{"compound": "Au2AsBi2", "space_group": "C2/m", "method": "ML-r2SCAN", "fraction of daylight transmitted by a 10-nm-thick film [%]": 16.3}
{"compound": "triclinic LaMnO(PO₄)", "space_group": "P1̄, #2", "method": "ML-r2SCAN+U shifted to the HSE06 gap", "Δn(589 nm)": 0.040}
{"compound": "monoclinic Li₃Mg₂UO₆", "space_group": "C2/m, #12", "method": "ML-r2SCAN shifted to the HSE06 gap", "refractive index in the long-wavelength limit": 1.86}
{"compound": "orthorhombic CsCeSiS₄", "space_group": "P2₁2₁2₁, #19", "method": "ML-r2SCAN+rVV10", "speed of longitudinal sound waves [km s⁻¹]": 3.35}
{"compound": "In₀.₃₁₂₅Ga₀.₆₈₇₅As₀.₅₆₂₅Sb₀.₄₃₇₅/In₀.₅Al₀.₂₅Ga₀.₂₅As₀.₃₁₂₅P₀.₆₈₇₅ heterojunction grown on InP(110)", "method": "ML-HSE06+SOC", "predicted band gap E_g of In₀.₅Al₀.₂₅Ga₀.₂₅As₀.₃₁₂₅P₀.₆₈₇₅ [eV]": 1.37}
{"compound": "tetragonal Y₂Ge₂Pt", "space_group": "I4mm, #107", "method": "ML-r2SCAN", "interband contribution to ε_2 at 2 eV": 16.9}
{"compound": "hexagonal rhenium monosilicide", "space_group": "P6̄m2, #187", "method": "ML-r2SCAN", "interband contribution to ε_2 at 1.25 eV": 10.8}
{"compound": "monoclinic HfVO₄", "space_group": "P2₁/c, #14", "method": "ML-r2SCAN+U", "average volume per atom [Å^3/atom]": 11.0}
{"compound": "cubic MnCoRhIn", "space_group": "F4̄3m, #216", "method": "ML-r2SCAN", "normalized volume derivative of the magnetic moment, (V/M)(dM/dV)": 0.62}
{"compound": "rhombohedral Tl₆SeO₆", "space_group": "R3̄, #148", "system": "at 300 K", "method": "ML-r2SCAN", "50% quantile of the κ_L-weighted phonon frequency distribution [cm⁻¹]": 25.8}
{"compound": "LaNbO4", "space_group": "Pmna", "method": "ML-r2SCAN shifted to the HSE06 gap", "energy at which direct absorption first reaches 1 per micrometre [eV]": 5.02}
{"compound": "monoclinic HgAsOS₂", "space_group": "C2/m, #12", "system": "at 300 K", "method": "ML-r2SCAN+rVV10", "percentage of lattice thermal conductivity from wave-like tunnelling": 18.7}